Within ML-r2SCAN+rVV10, a (1 0 0) slab of zinc indium aluminum selenide (ZnInAlSe4) in I-4, no. 82 is found to have an ionization potential of 6.14 eV.

The (110) surface of CdPoO3 in P212121 was studied in ML-r2SCAN, where its ionization potential equals 5.93 eV.